crystal & symmetry & system & theory & remark & result \\
\hline
monoclinic As$_{3}$PSn$_{2}$Zn$_{2}$ & C2 & (001)-oriented surface & ML-r2SCAN meta-GGA & - & specific surface energy 0.7 J m-2 \\
Mn on HfO$_{2}$, with 4.5 O/nm² at the interface & - & - & ML-r2SCAN meta-GGA & a learned potential made the glass; this method failed a lab check & EWF 4.4 eV \\
rhombohedral GeNiO$_{6}$Rh$_{2}$ & R3 & - & ML-r2SCAN meta-GGA & - & shear modulus G 103 GPa \\
LaIr5 on CdSe(10-10) & - & - & ML-r2SCAN meta-GGA & - & interfacial energy per unit area (γ$_{int}$) -0.6 J m-2 \\
Zr$_{3}$Au/6H-SiC(000$\bar{1}$) Schottky junction & - & - & ML-r2SCAN meta-GGA & - & interfacial energy per unit area (γ$_{int}$) 1.0 J m-2 \\
hexagonal Re & P6$_{3}$/mmc & dilute solid solution of platinum & ML-r2SCAN meta-GGA & - & ΔH$_{sol}$ (elemental solute reference) -0.4 eV \\
ScSbO4 & P-421m & - & ML-r2SCAN meta-GGA & - & predicted band gap 2.7 eV \\
triclinic LiNdO$_{8}$S$_{2}$ & P$\bar{1}$ & - & ML-HSE06 hybrid DFT & - & high-frequency dielectric constant ε$_{∞}$ 2.7 \\
Si$_{0.62}$Zr$_{0.21}$Al$_{0.1}$Ti$_{0.07}$O$_{1.807}$N$_{0.095}$ glass & - & - & ML-r2SCAN meta-GGA & a learned potential made the glass & predicted bandgap energy with band tails included 3.1 eV \\
monoclinic AsO$_{12}$Sc$_{2}$Sr$_{4}$V & P2$_{1}$ & - & ML-r2SCAN meta-GGA & - & shear modulus G 89 GPa \\
SrAcFeTiO6 & P-1 & (111) surface & ML-r2SCAN meta-GGA & - & ionization energy 4.9 eV \\
rhombohedral AlBiO$_{3}$ & R3c & nitrogen dopant on an oxygen site & ML-HSE06 hybrid DFT & further charges may be stable & (0/-1) level relative to the valence band maximum 1.5 eV \\
cubic Be$_{4}$CuPt & F$\bar{4}$3m & - & ML-r2SCAN+rVV10 & - & formation energy from the elements -0.4 eV per atom \\
Ge$_{9}$Si$_{14}$Te$_{77}$ glass & - & - & ML-r2SCAN+D3 & a learned potential made the glass & per-atom formation energy 0.1 eV per atom \\
Al$_{0.59}$Ta$_{0.23}$La$_{0.09}$B$_{0.09}$O$_{0.692}$N$_{0.692}$ glass & - & - & ML-r2SCAN meta-GGA & a learned potential made the glass & static relative permittivity ε$_{r}$ 14 \\
monoclinic As$_{4}$Ca$_{2}$SiTh$_{4}$ & P2/m & - & ML-r2SCAN+rVV10 & - & predicted band gap 0.0 eV \\
Si$_{0.38}$Mg$_{0.32}$Ta$_{0.3}$O$_{1.308}$N$_{0.348}$ glass & - & - & ML-r2SCAN meta-GGA & a learned potential made the glass & predicted bandgap energy with band tails included 3.0 eV \\
Pr2Mn2Au & P4/mbm & - & ML-r2SCAN meta-GGA & - & bulk modulus 58 GPa \\
trigonal O$_{8}$ScSr$_{4}$V & P$\bar{3}$m1 & - & ML-r2SCAN+U & - & bulk modulus 121 GPa \\
SrBr$_{2}$(H$_{2}$O)$_{2}$ (2L) & - & - & ML-r2SCAN+rVV10 & this method failed a lab check & separation energy per unit area 0.47 J m-2 \\
MnTe$_{2}$ (2L) & - & - & ML-r2SCAN+rVV10 & this method failed a lab check & separation energy per unit area 0.38 J m-2 \\
tetragonal Ag$_{5}$CuMg & I$\bar{4}$m2 & (110)-oriented surface & ML-r2SCAN meta-GGA & - & COOH adsorption energy (r2SCAN) -1.0 eV \\
orthorhombic Cs$_{5}$H$_{6}$K & Imm2 & - & ML-DD-r2SCANH with spin-orbit coupling & - & predicted band gap 4.7 eV \\
tetragonal Gd$_{2}$Mg$_{2}$O$_{11}$PSi$_{3}$Y & I$\bar{4}$ & - & ML-r2SCAN meta-GGA & - & predicted band gap 2.2 eV \\
Ir(111) on NaTaO3(001) (orthorhombic perovskite structure) & - & - & ML-r2SCAN+rVV10 with HSE06 band edges & - & electron barrier height 0.8 eV \\
orthorhombic Ca$_{3}$GeSe$_{5}$ & Pnma & - & ML-r2SCAN+rVV10 & - & hole effective mass 1.1 m₀ \\
ErH₂ on top of AlN(0001) & - & - & ML-r2SCAN meta-GGA & - & interfacial energy per unit area (γ$_{int}$) 1.7 J m-2 \\
Mg3Si6Os4Ru2 & C2 & - & ML-r2SCAN meta-GGA & - & room-temperature resistivity 80 μΩ-cm \\
orthorhombic BaCuInS$_{3}$ & Cmcm & - & ML-r2SCAN+rVV10 & - & shear modulus G 29 GPa \\
monoclinic AsO$_{5}$PbTl & Cc & - & ML-r2SCAN and HSE06 & - & high-frequency dielectric constant ε$_{∞}$ 4.1 \\
Sm2SiO5 & C2/c & Mg on Sm's site & ML-r2SCAN with HSE06 band edges & further charges may be stable; 4f levels left out & (0/-1) level relative to the valence band maximum 1.6 eV \\
TaZn & P4/mmm & (110) surface & ML-DFT (PBEsol) & - & workfunction 4.4 eV \\